crystal & symmetry & functional & conduction-band effective mass [m_0] \\
\hline
orthorhombic Sr4N2S & Cmcm, #63 & ML-r²SCAN & 0.35 \\
KPb2ScO6 & R3 & ML-r²SCAN & 0.44 \\
Li4Ga3Si3O12Cl & P21/c & ML-r²SCAN & 0.53 \\
orthorhombic AgNiVO4 & Pnma, #62 & ML-r²SCAN & 3.7 \\
monoclinic PdV2Br4 & C2/m, #12 & ML-r2SCAN+rVV10 & 3.2 \\
olivine-type calcium thiosilicate & - & ML-r²SCAN & 1.08 \\
monoclinic KSrCa3HgF11 & P2_1/c, #14 & ML-r²SCAN & 1.04 \\
CeGa2Ge2Bi4O15 & R3m & ML-r²SCAN & 36 \\